Within ML-r²SCAN, Mg7NbIrPtAu6 [C2] is found to have a ħω_p of 4.18 eV.

Within ML-HSE06, $\mathrm{Pm_{Sn}}$ in SnZnCuAgSe$_{4}$ [I$\bar{4}$] (remark: further charges may be stable; 4f levels left out) is found to have a trap level E$_{t}$ − E$_{v}$ (+/0) of 0.08 eV.

Sr$_{5}$Na$_{2}$B$_{4}$N$_{8}$ [C222] was studied in ML-r²SCAN, where its modulus of rigidity (G) equals 27.6 GPa.

CuMgCsS$_{2}$ [Cmme] was studied in ML-r2SCAN+rVV10, where its average electron effective mass equals 0.50 m_0.

Within ML-r2SCAN with HSE06 band edges, $\mathrm{Hf_{i}}$ in Hf$_{2}$Sr$_{3}$O$_{7}$ [I4/mmm] (in the growth that favours it most) (remark: further charges may be stable) is found to have a defect formation energy E^f for a mid-gap Fermi level of -0.04 eV.

Re2P on AlGaN2(0001) was studied in ML-r²SCAN, where its specific interfacial energy equals 2.07 J m⁻².

Within ML-r2SCAN+rVV10, AgRb$_{3}$S$_{2}$ [R$\bar{3}$c] is found to have a m$_{h}$ of 8.9 m_0.

Na(110)/MoSi$_{2}$(110) was studied in ML-r2SCAN+rVV10 (remark: this method failed a lab check), where its ideal work of separation equals 1.18 J m⁻².

CaMg8Cd7O16 [P-1] was studied in ML-r²SCAN, where its average electron effective mass equals 0.30 m_0.

Within ML-r2SCAN+rVV10, glassy 27.4In$_{2}$O$_{3}$·43.3ZnO·29.3SnO$_{2}$ (remark: a learned potential made the glass) is found to have a formation energy per atom (E$_{form}$) of -1.71 eV/atom.

ordered Sr$_{0.5}$Ca$_{1.5}$BiRh$_{3}$ [I222] was studied in ML-r²SCAN, where its formation energy per atom equals -0.47 eV/atom.

Within ML-HSE06, Sr2Cu3Si5 [Ibam] is found to have an estimated VBM–CBM gap of 0.00 eV.

AlB11C3N10 [Aem2] was studied in ML-r²SCAN, where its formation energy per atom equals -1.11 eV/atom.

Within ML-r²SCAN, the (10$\bar{1}$) Rh$_{4}$As$_{5}$Te$_{3}$ surface [P1] is found to have a surface energy σ of 0.89 J m⁻².

Sn$_{2}$Si [P$\bar{1}$] was studied in ML-r²SCAN, where its K$_{0}$ equals 52 GPa.

ZnPtTa$_{6}$ [Pnnm] was studied in ML-r²SCAN, where its modulus of rigidity (G) equals 87 GPa.

the (110) ZnTl$_{2}$GeTe$_{4}$ surface [I$\bar{4}$2m] was studied in ML-r2SCAN+rVV10, where its valence band maximum below the vacuum level equals 4.44 eV.

amorphous B39Ba32Hf29 oxynitride with 38% N was studied in ML-r2SCAN+rVV10 (remark: a learned potential made the glass), where its formation energy per atom (E$_{form}$) equals -2.44 eV/atom.

glassy 49.2SrO-46.1TiO$_{2}$-4.7La$_{2}$O$_{3}$ (mol%) was studied in ML-r2SCAN+rVV10 (remark: a learned potential made the glass), where its formation energy per atom (E$_{form}$) equals -3.39 eV/atom.

Within ML-r²SCAN, Ba3Ag on amorphous ZrO2 with 7 O/nm² between them (remark: a learned potential made the glass) is found to have an unrelaxed interfacial separation energy per unit area of 3.08 J m⁻².

Within ML-r²SCAN, the (111) Cu$_{2}$O$_{7}$P$_{2}$ surface [Pa$\bar{3}$] is found to have a surface energy σ of 0.72 J m⁻².

Within an ML model of a learned potential, glassy Ga$_{23}$Si$_{10}$Se$_{67}$ is found to have a density of 4.05 g cm⁻³.

Within ML-r2SCAN, quasi-harmonic to first order, AuVTiC [P6$_{3}$mc] is found to have an average linear CTE at 300 K (r2SCAN) of 8.6 ppm/°C.

Cd(10$\bar{1}$0)/1L-BiOBr was studied in ML-r2SCAN+rVV10, where its unrelaxed separation energy per unit area equals 0.28 J m⁻².

Within ML-r2SCAN+rVV10, Ca2SeI6 [R-3] is found to have a m$_{h}$ of 2.76 m_0.

ordered Rb$_{2}$Sr$_{0.4}$Ca$_{0.6}$Ta$_{2}$O$_{7}$ [P$\bar{1}$] was studied in ML-r²SCAN, where its average electron effective mass equals 0.80 m_0.

Within ML-r2SCAN+rVV10, Hf7H7NSe5 [P21/c] is found to have an estimated VBM–CBM gap of 0.00 eV.

Within ML-PBEsol, MnSi2P4 [Cm] is found to have an estimated VBM–CBM gap of 0.00 eV.

Within ML-r²SCAN, the Ag–Mg antisite pair in Mg$_{2}$Ag$_{2}$O$_{3}$ [I4$_{1}$/amd] (charge: 0) is found to have an energy cost of swapping two nearby atoms of 2.06 eV.

Ir$_{18}$FeCr$_{3}$Mn$_{2}$ [P3m1] was studied in ML-r²SCAN, where its electron-phonon resistivity at 300 K equals 24.3 μΩ cm.

TmRbTe$_{2}$ [R$\bar{3}$m] was studied in ML-r2SCAN+rVV10 (remark: without LO-TO splitting), where its top zone-centre optical mode equals 150 cm-1.

EuSrH$_{2}$Br$_{5}$Cl [P4mm] (at 300 K) was studied in ML-r²SCAN, where its lattice thermal conductivity κ$_{pure}$ of isotopically pure material equals 0.58 W/m-K.